{"compound": "(20-1)-oriented K3TlSc2O6 surface", "space_group": "#12", "method": "ML-DFT (r2SCAN)", "surface energy γ [J/m^2]": 0.65}
{"compound": "(101)-oriented Pt2Ge surface", "space_group": "#139", "method": "ML-r²SCAN+rVV10", "surface energy γ [J/m^2]": 1.45}
{"compound": "(010)-oriented Sc2In6Ga2As7S3 surface", "space_group": "#5", "method": "ML-DFT (r2SCAN)", "surface energy γ [J/m^2]": 0.46}
{"compound": "Sc2WC2", "space_group": "C2/c", "system": "(10-1) surface", "method": "ML-DFT (r2SCAN)", "surface energy γ [J/m^2]": 1.85}